Estimated by a model fitted to DFT

polar orthorhombic HfO2, Li on Hf's site next to a vacancy of Hf
functional: ML-predicted HSE06
remark: shallow levels aren't counted
position of the -1/-2 level above the VBM: 1.77 eV